{"compound": "monoclinic ZnRuO(PO4)", "space_group": "Cc, #9", "method": "ML-r2SCAN+U", "hole effective mass [m0]": 3.0}
{"compound": "cubic RuSe2(100)/cubic Rb2TeCl6(100) interface", "method": "ML-r2SCAN+rVV10 with HSE06 band edges", "VBO (RuSe2 relative to Rb2TeCl6) [eV]": 1.3}
{"compound": "trigonal mercury zinc sulfide HgZn4S5", "space_group": "P3m1, #156", "system": "Zn_i defect, growth conditions giving the lowest defect formation energy", "method": "ML-r2SCAN with HSE06 band edges", "remark": "further charges may be stable", "formation energy for EF in the middle of the band gap [eV]": 2.1}
{"compound": "rhombohedral Ge2TeS", "space_group": "R3m, #160", "system": "calculated at 300 K", "method": "ML-r2SCAN+rVV10", "κ_lat without phonon-isotope scattering [W m-1 K-1]": 2.7}
{"compound": "monolayer ZrSe3/VTe2", "method": "ML-r2SCAN+rVV10", "unrelaxed work of separation W_sep [J m-2]": 0.3}
{"compound": "Ti3Ir/AlN(000-1)", "method": "ML-r²SCAN", "areal energy density of the interface [J m-2]": 1.5}
{"compound": "tetragonal barium hafnium oxide Ba4Hf3O10", "space_group": "I4/mmm, #139", "system": "Mo_Ba defect", "method": "ML-DD-RSH-CAM", "remark": "further charges may be stable", "(0/−1) defect level above the top of the valence band [eV]": 5.5}
{"compound": "cubic Zr2OsZn intermetallic", "space_group": "Fm-3m, #225", "method": "ML-r²SCAN", "formation energy [eV/atom]": -0.4}